# Values estimated by a neural network for real and hypothetical materials (not first-principles results)

ML-DFT-r2SCAN run on Cs3RhPb4 (Pmmn), (021) surface finished: surface energy per unit area = 0.2 J/m²